Approximate values from a learned model (not first-principles results)

Pd2Rh (space group I4/mmm, No. 139) by ML-r2SCAN meta-GGA -> ratio of bulk to shear moduli (K/G) 2.5
GaPOS3 (space group P1, No. 1) by ML-r2SCAN meta-GGA -> ratio of bulk to shear moduli (K/G) 1.4
La2Ni2Ag3 (space group C2/m) by ML-r2SCAN meta-GGA -> ratio of bulk to shear moduli (K/G) 3.1
HgIn2SeO3 (space group P1, No. 1) by ML-r2SCAN+rVV10 -> ratio of bulk to shear moduli (K/G) 3.2
CsIn3S5 (space group Pnma) by ML-r2SCAN meta-GGA -> ratio of bulk to shear moduli (K/G) 2.0
LaRhIn4 (space group Pmma, No. 51) by ML-r2SCAN meta-GGA -> ratio of bulk to shear moduli (K/G) 2.1
CrFe6Mo3Rh6 (space group P-6m2) by ML-r2SCAN meta-GGA -> ratio of bulk to shear moduli (K/G) 2.4
Ca2Cu3GaAl4 (space group P-4m2) by ML-r2SCAN meta-GGA -> ratio of bulk to shear moduli (K/G) 2.3
CuSi2Ni2SnGe2 (space group R-3m) by ML-r2SCAN meta-GGA -> ratio of bulk to shear moduli (K/G) 2.7
Co3IrAl4 (space group P4/mmm, No. 123) by ML-r2SCAN meta-GGA -> ratio of bulk to shear moduli (K/G) 1.5
MgNi7C3 (space group I4_1/amd, No. 141) by ML-r2SCAN meta-GGA -> ratio of bulk to shear moduli (K/G) 2.9
Mn3SeO8 (space group P1) by ML-r2SCAN+U -> ratio of bulk to shear moduli (K/G) 1.9
YPtZn (space group Pnma, No. 62) by ML-r2SCAN meta-GGA -> ratio of bulk to shear moduli (K/G) 3.7
FSi2 (space group C2/m, No. 12) by ML-r2SCAN meta-GGA -> ratio of bulk to shear moduli (K/G) 1.7
Sr3YZn8 (space group R3m) by ML-r2SCAN meta-GGA -> ratio of bulk to shear moduli (K/G) 1.9
TaMo2B2 (space group Cmmm, No. 65) by ML-r2SCAN meta-GGA -> ratio of bulk to shear moduli (K/G) 1.6
Ba2PtGe2 (space group C2/m, No. 12) by ML-r2SCAN+rVV10 -> ratio of bulk to shear moduli (K/G) 2.3
ScRh4Ge4 (space group P4_2/nmc, No. 137) by ML-r2SCAN meta-GGA -> ratio of bulk to shear moduli (K/G) 3.0
InGa8Al7As8P8 (space group P1, No. 1) by ML-r2SCAN+rVV10 -> ratio of bulk to shear moduli (K/G) 1.7
K3CuH5 (space group P4/mbm, No. 127) by ML-r2SCAN meta-GGA -> ratio of bulk to shear moduli (K/G) 1.7
Sr2YGaS5 (space group Cmc2_1, No. 36) by ML-r2SCAN meta-GGA -> ratio of bulk to shear moduli (K/G) 1.8
gallium(III) phosphate (space group Cmcm, No. 63) by ML-r2SCAN meta-GGA -> ratio of bulk to shear moduli (K/G) 1.5
BaSr2Ag2Sn2 (space group R-3m, No. 166) by ML-r2SCAN meta-GGA -> ratio of bulk to shear moduli (K/G) 1.5
C4H14Br4N2Pb (space group P-1) by ML-r2SCAN+rVV10 -> ratio of bulk to shear moduli (K/G) 2.6